Formula; Space group; Theory; Electron polaron mass [m_e]
BaCaMgBi2; Cmc2_1; ML-r2SCAN+rVV10 and r2SCAN; 0.34
Zn4Be3Ge3O12S; P-43n; ML-r2SCAN+U; 0.5
NaYMgCl6; P-31c; ML-r2SCAN+rVV10 and r2SCAN; 10
Pb4I3BrCl3F; Pnma; ML-r2SCAN+rVV10 and r2SCAN; 1.4
AgZn2(AlO3)Br2; R32; ML-r²SCAN; 0.6
C20H11ClN2O3; P-1; ML-r²SCAN; 7
Lu2O2(SO4); C2/c; ML-r²SCAN; 1.6
ordered Ba0.5Ca0.5S; R-3m; ML-r2SCAN+rVV10 and r2SCAN; 0.6
BaY2Sc3In3O13; Aem2; ML-r²SCAN; 0.7
La3AuSnS7; P6_3; ML-r²SCAN; 1.7
SmDy3O6; I23; ML-r²SCAN; 0.8
Au2CuPS4; P1; ML-r²SCAN; 0.5
Sr4MgAg6SO13; Cm; ML-r²SCAN; 1.4
NaBa3Be3(BO3)3F4; R3m; ML-r²SCAN; 1.3
Sc3YO6; Ia-3; ML-r²SCAN; 1.5
MgIn2F8; C2/m; ML-r²SCAN; 1.2
Sc3GaO6; Cmc21; ML-r²SCAN; 5
GeRu2O6; P2/c; ML-r²SCAN; 2.4
Li2Al3O4F3; P2_12_12_1; ML-r²SCAN; 1.0
In3AuO6; P-1; ML-r²SCAN; 0.5
LiAsO2; I4_1/amd; ML-r²SCAN; 1.3
Na6MoN4; P4_2/nmc; ML-r²SCAN; 1.2
NaScO2; I41/amd; ML-r²SCAN; 1.5
ordered PdSe0.5S0.5; P-4m2; ML-r²SCAN; 0.5